{"compound": "Cr2Th2Pu3Ce3Li6Se18", "space_group": "P-1", "system": "Ce/Li site exchange, charge: 0", "method": "ML-DFT (r2SCAN)", "energy to exchange two nearby atoms [eV]": 0.71}